Values estimated by a neural network for materials that may not exist (not first-principles results):

Compound	Method	Remark	Rigid work of separation [J/m2]
crystalline NbC/amorphous HfSiO$_{4}$ stack, interfacial oxygen 7 nm⁻²	ML-DFT-r2SCAN	a learned potential made the glass	1.46
crystalline AgLa/amorphous ZrO$_{2}$ stack	ML-DFT-r2SCAN	a learned potential made the glass	3.69
crystalline Ta$_{3}$Hf/amorphous ZrO$_{2}$ stack, interfacial oxygen 2 nm⁻²	ML-DFT-r2SCAN	a learned potential made the glass	3.70
largely disordered AlIr on amorphous ZrO2	ML-DFT-r2SCAN	a learned potential made the glass	3.27
Zn3Mn on amorphous Al2O3	ML-DFT-r2SCAN	a learned potential made the glass	0.72
Ti$_{3}$Be/amorphous HfO$_{2}$ stack, interfacial oxygen 2 nm⁻²	ML-DFT-r2SCAN	a learned potential made the glass	4.02
crystalline Zr$_{3}$WC$_{4}$/amorphous Al$_{2}$O$_{3}$ stack	ML-DFT-r2SCAN	a learned potential made the glass	1.38
largely disordered HfFe/amorphous Al$_{2}$O$_{3}$ stack, interfacial oxygen 7 nm⁻²	ML-DFT-r2SCAN	a learned potential made the glass	3.15
Nb3Pb on amorphous SiO2	ML-DFT-r2SCAN	a learned potential made the glass	0.38
Ba$_{3}$Zr/amorphous ZrO$_{2}$ stack	ML-DFT-r2SCAN	a learned potential made the glass	3.09
Zr$_{3}$Nb/amorphous HfO$_{2}$ stack	ML-DFT-r2SCAN	a learned potential made the glass	3.65
crystalline CrY/amorphous ZrO$_{2}$ stack, interfacial oxygen 4.5 nm⁻²	ML-DFT-r2SCAN	a learned potential made the glass	4.15
crystalline Hf$_{3}$AlC$_{4}$/amorphous ZrO$_{2}$ stack	ML-DFT-r2SCAN	a learned potential made the glass	3.82
Ru$_{3}$Os/amorphous HfSiO$_{4}$ stack	ML-DFT-r2SCAN	a learned potential made the glass	1.10
crystalline Mo$_{3}$WN$_{4}$/amorphous SiO$_{2}$ stack	ML-DFT-r2SCAN	a learned potential made the glass	0.99
Pt3Ru on amorphous SiO2	ML-DFT-r2SCAN	a learned potential made the glass	0.48